Estimates for ideal, clean interfaces

With ML-estimated r2SCAN+rVV10, we obtain for the interface between Ir (001) and B-terminated aluminium diboride-type VB2 (0001) (remark: this method has passed no lab check, and failed one on pairs that react) an ideal work of separation of 5.2 J m⁻².

With ML-estimated r2SCAN+rVV10, we obtain for the Pbcn W2C (101)/Fm-3m Ar (111) interface (remark: this method failed a lab check: work of separation) an ideal work of separation of 0.2 J m⁻².

Calculations on the Fm-3m AgCl (110)/Pnnm OsAs2 (010) interface with ML-estimated r2SCAN+rVV10 yield an ideal work of separation of 1.2 J m⁻².

Calculations on the P4/nbm BaAl2Te4 (100)/R-3 MgPdF6 (11-20) interface with ML-estimated r2SCAN+rVV10 yield an ideal work of separation of 1.7 J m⁻².

With ML-estimated r2SCAN+rVV10, we obtain for the P2_1/c Pt5Se4 (001)/I4_1md TaP (103) interface an ideal work of separation of 1.2 J m⁻².

With ML-estimated r2SCAN+rVV10, we obtain for the Pm-3m MgPd (110)/Fm-3m ZrO2 (111) interface (remark: this method failed a lab check: work of separation) an ideal work of separation of 1.1 J m⁻².

With ML-estimated r2SCAN+rVV10, we obtain for the P6_3/mcm Ti5Si3 (0001)/Fm-3m DyH2 (111) interface an ideal work of separation of 2.2 J m⁻².

With ML-estimated r2SCAN+rVV10, we obtain for the interface between Cu3Au (111) and fluorite-type SrF2 (111) (remark: this method failed a lab check: a work of adhesion's change between two substrates) an ideal work of separation of 0.5 J m⁻².

Calculations on Pm-3m MgPd(110) on I4/mcm Ta2Ni(211) with ML-estimated r2SCAN+rVV10 yield an ideal work of separation of 3.3 J m⁻².

Calculations on the interface between Ta (110) and rock salt-type ZrC (001) with ML-estimated r2SCAN+rVV10 (remark: this method has passed no lab check, and failed one on pairs that react) yield an ideal work of separation of 3.5 J m⁻².

Calculations on Cmcm FeAl6(001) on Fm-3m CoSi2(111) with ML-estimated r2SCAN+rVV10 yield an ideal work of separation of 2.8 J m⁻².

With ML-estimated r2SCAN+rVV10, we obtain for the P6_3/mmc Zr2InN (0001)/Pm-3m Ti3AlN (111) interface an ideal work of separation of 4.4 J m⁻².

Calculations on Fm-3m Au(100) on I4/mmm Ca4P2O(001) with ML-estimated r2SCAN+rVV10 (remark: this method failed a lab check: work of separation) yield an ideal work of separation of 1.5 J m⁻².

Calculations on the interface between Ce (001) and wolframite-type MgWO4 (010) with ML-estimated r2SCAN+rVV10 (remark: this method failed a lab check: a work of adhesion's change between two substrates) yield an ideal work of separation of 2 J m⁻².

Calculations on the P6_3/mcm Sc5Si3 (10-10)/R-3m RbYS2 (10-14) interface with ML-estimated r2SCAN+rVV10 (remark: this method failed a lab check: work of separation) yield an ideal work of separation of 1 J m⁻².

Calculations on the Pm-3m ScAl3 (111)/P6_3/mmc Na3P (10-10) interface with ML-estimated r2SCAN+rVV10 (remark: this method failed a lab check: work of separation) yield an ideal work of separation of 0.7 J m⁻².

With ML-estimated r2SCAN+rVV10, we obtain for the Fddd TiGe2 (010)/P6_3/mcm Sc5Ge3 (0001) interface an ideal work of separation of 2.5 J m⁻².

Calculations on the Pnma Ni2Si (100)/P2_1/m ZrS3 (001) interface with ML-estimated r2SCAN+rVV10 (remark: this method failed a lab check: work of separation) yield an ideal work of separation of 1.5 J m⁻².

Calculations on P41212 Ti5Si4(100) on R-3m NaYS2(0001) with ML-estimated r2SCAN+rVV10 (remark: this method failed a lab check: work of separation) yield an ideal work of separation of 0.7 J m⁻².

With ML-estimated r2SCAN+rVV10, we obtain for the Fddd TiSi2 (111)/P4/mbm Hf3Si2 (111) interface an ideal work of separation of 3.3 J m⁻².

Calculations on the Im-3m W (110)/Fm-3m Rb2Se (110) interface with ML-estimated r2SCAN+rVV10 (remark: this method failed a lab check: work of separation) yield an ideal work of separation of 1.1 J m⁻².

With ML-estimated r2SCAN+rVV10, we obtain for the Ibam Ti6Ge5 (011)/P6_3/mmc Zr2InN (10-10) interface an ideal work of separation of 2.3 J m⁻².

Calculations on the F-43m SiC (100)/I4/mmm Ba3In2O6 (001) interface with ML-estimated r2SCAN+rVV10 yield an ideal work of separation of 2.7 J m⁻².

With ML-estimated r2SCAN+rVV10, we obtain for the P4_2/mnm RuO2 (101)/R-3m Sb (0001) interface an ideal work of separation of 0.7 J m⁻².

Calculations on the I4/mmm Th2N2Te (103)/P4_2/mnm FeGa3 (101) interface with ML-estimated r2SCAN+rVV10 yield an ideal work of separation of 1.4 J m⁻².

Calculations on I4/mmm TiAl3(101) on P6/mmm CoSn(0001) with ML-estimated r2SCAN+rVV10 yield an ideal work of separation of 4 J m⁻².

Calculations on the Pnma PtSi (101)/I4/mcm Mo2B (101) interface with ML-estimated r2SCAN+rVV10 yield an ideal work of separation of 3.7 J m⁻².

Calculations on the interface between Ni (001) and orthorhombic perovskite-type NaTaO3 (001) with ML-estimated r2SCAN+rVV10 (remark: this method failed a lab check: a work of adhesion's change between two substrates) yield an ideal work of separation of 1.4 J m⁻².

With ML-estimated r2SCAN+rVV10, we obtain for the P6_3/mmc Nb4AlC3 (0001)/Im-3m Ta (100) interface an ideal work of separation of 4.1 J m⁻².

With ML-estimated r2SCAN+rVV10, we obtain for the F-43m InP (110)/Ia-3 Pr2O3 (110) interface an ideal work of separation of 1.3 J m⁻².

With ML-estimated r2SCAN+rVV10, we obtain for the P6_3/mmc Sm (0001)/P-3m1 Ho2O2Se (0001) interface (remark: this method failed a lab check: work of separation) an ideal work of separation of 2.2 J m⁻².

Calculations on the interface between Pt (111) and B-terminated aluminium diboride-type ZrB2 (0001) with ML-estimated r2SCAN+rVV10 (remark: this method has passed no lab check, and failed one on pairs that react) yield an ideal work of separation of 4.7 J m⁻².